# Values estimated by a neural network for known or invented materials (not simulated directly)

ScLi3O3 (space group #12)
functional: ML-r2SCAN meta-GGA
total intensity of the IR-active modes: 4876 km/mol

Sc15Si4Pt8Au3 (space group #132)
functional: ML-r2SCAN meta-GGA
elastic constant C44: 50.5 GPa

Sn3AuLa2 (space group #69)
functional: ML-r2SCAN meta-GGA
smallest principal value of unscreened ħω_p: 2.25 eV

Cr2Zn5Ti2P2O17 (space group #2)
functional: ML-r2SCAN+U shifted to the HSE06 gap
photon energy hν at the 10 per micron onset of direct absorption: 4.17 eV